Approximate values from a learned model for possibly hypothetical materials (not first-principles results):

| Formula | Symmetry | Functional | Result |
|---|---|---|---|
| Zn3ZrO5 | Cmcm | ML-r2SCAN+U | isochoric specific heat capacity (298 K) 0.495 J/(g K) |
| tetragonal In(110)/hexagonal V2AlC(0001) junction | - | ML-r2SCAN+rVV10 | V_CPD -0.78 eV |